A fitted model's guesses (not simulated directly)

Calculations on LaPdTl (#12) with ML-r2SCAN yield an elastic constant (C44) of 26 GPa.
With ML-r2SCAN+rVV10, we obtain for H13C19ClOF6 (P1) an elastic constant (C44) of 6 GPa.
Calculations on Mg3SbN (#127) with ML-r2SCAN+rVV10 yield an elastic constant (C44) of 70 GPa.
With ML-r2SCAN, we obtain for SnSO (#164) an elastic constant (C44) of 9 GPa.
Calculations on YRhPd4 (#65) with ML-r2SCAN yield an elastic constant (C44) of 62 GPa.
With ML-r2SCAN, we obtain for barium monogermanide (#62) an elastic constant (C44) of 21 GPa.
With ML-r2SCAN+rVV10, we obtain for La6AlIn2Sb3 (#7) an elastic constant (C44) of 35 GPa.
Calculations on K2CP2S6 (#62) with ML-r2SCAN+rVV10 yield an elastic constant (C44) of 7 GPa.
Calculations on V3Mn8Al (#156) with ML-r2SCAN yield an elastic constant (C44) of 73 GPa.
With ML-r2SCAN, we obtain for AlRhRuZn (#229) an elastic constant (C44) of 125 GPa.
With ML-r2SCAN, we obtain for Cr3MnRh12 (#123) an elastic constant (C44) of 176 GPa.
Calculations on Sr2AuGa (#123) with ML-r2SCAN yield an elastic constant (C44) of 22 GPa.
With ML-r2SCAN, we obtain for V6Zn5Fe (Immm) an elastic constant (C44) of 101 GPa.
Calculations on NaVAs2S7 (#5) with ML-r2SCAN and HSE06 yield an elastic constant (C44) of 10 GPa.
With ML-r2SCAN, we obtain for Nd3Hf3Cu4Ge4Pt4 (#20) an elastic constant (C44) of 64 GPa.
With ML-r2SCAN, we obtain for Pd2CuGe (#123) an elastic constant (C44) of 54 GPa.
Calculations on Ni3Ga2Si (#65) with ML-r2SCAN yield an elastic constant (C44) of 81 GPa.
Calculations on ordered Co12As3.5P3.5 (#225) with ML-r2SCAN yield an elastic constant (C44) of 83 GPa.
With ML-r2SCAN, we obtain for Ag2AlBa (#119) an elastic constant (C44) of 15 GPa.
With ML-r2SCAN+U and PBEsol+U, we obtain for Ca7Cu8NiO16 (Pmm2) an elastic constant (C44) of 33 GPa.
Calculations on La4Se (#221) with ML-r2SCAN+rVV10 yield an elastic constant (C44) of 26 GPa.
Calculations on Er3Pt13Cl2 (#191) with ML-r2SCAN yield an elastic constant (C44) of 44 GPa.
With ML-r2SCAN, we obtain for Ba3SrSi4O12 (#47) an elastic constant (C44) of 32 GPa.
With ML-r2SCAN, we obtain for VNSc4 (#164) an elastic constant (C44) of 36 GPa.